Estimates from a network trained on simulations for materials that may not exist (not calculations)

TaSb4S4Cl5 [P-1]; ML-r2SCAN+rVV10; electron band mass 1.0 m_0
TlCdMoF7 [Cmcm]; ML-r2SCAN+U and HSE06; high-frequency dielectric constant 2.6
RbMn(HCO<sub>2</sub>)<sub>3</sub> [#182]; ML-HSE06 hybrid DFT; high-frequency dielectric constant 2.3
cubic Y<sub>2</sub>Ti<sub>2</sub>O<sub>7</sub>(100)/cubic Bi<sub>4</sub>Si<sub>3</sub>O<sub>12</sub>(110) heterostructure; ML-r2SCAN+rVV10 with HSE06 band edges; VBO (Y<sub>2</sub>Ti<sub>2</sub>O<sub>7</sub> − Bi<sub>4</sub>Si<sub>3</sub>O<sub>12</sub>) -0.2 eV
Ir<sub>3</sub>Zn<sub>3</sub>Mo<sub>2</sub> [#38]; ML-r2SCAN meta-GGA; unscreened plasma frequency 3.7 eV
Ru<sub>2</sub>Mg<sub>7</sub>O<sub>9</sub> [#162]; ML-HSE06 hybrid DFT; estimated E<sub>g</sub> 3.1 eV
V<sub>2</sub>K<sub>4</sub>Te<sub>7</sub> [#38]; ML-HSE06 hybrid DFT; estimated E<sub>g</sub> 0.9 eV
amorphous Ta1O1.52N0.65 on InGaAs2; ML-r2SCAN with hybrid band edges (remark: a learned potential made the glass; this method failed a lab check); CBO (Ta<sub>1</sub>O<sub>1.52</sub>N<sub>0.65</sub> − InGaAs<sub>2</sub>) 1.5 eV